Estimates, from a fitted model

Table. ML-estimated bulk modulus K [GPa].
La2MgPdO6 is 150
Ag3 Bi9 Mn1 S21 Zr2 is 49
Sn1 Ti1 Zr2 is 100
Cs0.7K0.3 is 2.3
Ca18 Ce1 Ge6 N5 is 60
F2 O4 S2 Ta1 Tb3 is 120
Al12 Ba1 is 65
K2Fe(CO3)2 is 55
Cr2Ag0.8Au0.2C is 170
Cl4 I1 Rb1 is 10
W0.94Ir0.06 is 340
C1 Cl3 F7 Sc1 Sr3 is 49
VGa0.05Co0.95O4 is 90
In3Ir4I4 is 46
Cu5 Pd8 is 170
Ba1 Br8 Co2 is 16
K5GaN2 is 24
Ni1 Pt1 S3 is 80
Ag1 S2 Sc1 is 69
H2 In6 Ni1 O14 Se1 is 130
In3 O6 Tb1 is 170
Ba1 Cl9 O4 V3 is 16
Nb4Sb6.29Sn5.71 is 90
Cr1 Ga1 O4 Pb1 is 100
Cd2 Fe1 is 74
Fe1 Ho4 S7 is 77
Ga1 O6 Sc3 is 190
Cr2 Si1 Sn4 is 78
Au2 Ca9 Se12 is 51
Mg0.87Fe0.13O is 160
CeTe1.61S0.34 is 61
As4 Eu1 K1 Ni4 is 51